Machine-learning estimates, not calculations

{"formula": "AgLaOS(102)/PdP2O6(010) junction", "xc": "ML-estimated r2SCAN+rVV10", "work of separation [J/m²]": 0.91}